ML estimates for real and hypothetical materials:

P3 Rb1 Zn4 (P4/mmm, no. 123) by ML-r²SCAN => electron effective mass m* 0.267 m_0
C21H15ClAg (Cc) by ML-r²SCAN+rVV10 => electron effective mass m* 5.1 m_0
F9 Mn1 Rb3 Zn2 (C2/c, no. 15) by ML-r²SCAN+rVV10 => electron effective mass m* 0.51 m_0
Hf2 O7 Ra3 (I4/mmm, no. 139) by ML-HSE06 with spin-orbit coupling where it matters, over all directions => electron effective mass m* 0.53 m_0
Ba3 Fe2 O6 (P-43m, no. 215) by ML-r²SCAN+U => electron effective mass m* 5.1 m_0
Ag3 Na1 O2 (Ibam, no. 72) by ML-r²SCAN => electron effective mass m* 0.89 m_0
Ca3 F4 Se1 (R-3m, no. 166) by ML-r²SCAN => electron effective mass m* 0.71 m_0
Se3 Sr2 Zn1 (Cc, no. 9) by ML-r²SCAN+rVV10 => electron effective mass m* 0.29 m_0
Ag2 Hf1 S3 (Cmce, no. 64) by ML-r²SCAN+rVV10 => electron effective mass m* 0.84 m_0
As1 Ba2 Cl1 (R-3m, no. 166) by ML-r²SCAN+rVV10 => electron effective mass m* 0.47 m_0
C6H5N3 (P21/c, no. 14) by ML-r²SCAN => electron effective mass m* 4.9 m_0
Mg1 O7 Ti2 Zr1 (P21, no. 4) by ML-r²SCAN+U => electron effective mass m* 5.6 m_0
F5 Na2 Nb1 O1 (C2, no. 5) by ML-r²SCAN => electron effective mass m* 24.9 m_0
As4 Ca3 In2 (C2/c, no. 15) by ML-r²SCAN+rVV10 => electron effective mass m* 0.37 m_0
Be4 Co1 Ni1 O11 V2 (P-4m2, no. 115) by ML-r²SCAN+U => electron effective mass m* 5.3 m_0
Cu2 F8 Sn1 (C2/m, no. 12) by ML-r²SCAN => electron effective mass m* 8.9 m_0
Li2Zn3NpSe6 (C2/m) by ML-r²SCAN => electron effective mass m* 11.1 m_0
Cu1 Np1 S4 Sb1 (P21/m, no. 11) by ML-r²SCAN+rVV10 => electron effective mass m* 7.0 m_0
Cs4 Ni1 P3 Pd1 Sb1 (Amm2, no. 38) by ML-r²SCAN => electron effective mass m* 1.19 m_0
Bi1 F6 Li1 (R-3, no. 148) by ML-r²SCAN => electron effective mass m* 1.26 m_0
C2H6GaBr3Se (Pbcm, no. 57) by ML-r²SCAN+rVV10 => electron effective mass m* 0.84 m_0
Sr3CrTi2O9 (C2/m) by ML-r²SCAN+U => electron effective mass m* 0.87 m_0
GeC (I-4) by ML-r²SCAN, without spin-orbit coupling, over all directions => electron effective mass m* 0.32 m_0
F8 K1 Rb2 Tl1 Zn1 (C2/c, no. 15) by ML-r²SCAN => electron effective mass m* 0.82 m_0